Surrogate-model predictions

Pnnm CrB4(100) on F-43m AlP(110) was studied in surrogate r2SCAN+rVV10 (remark: this method failed a lab check: work of separation), where its work of separation equals 2.7 J/m².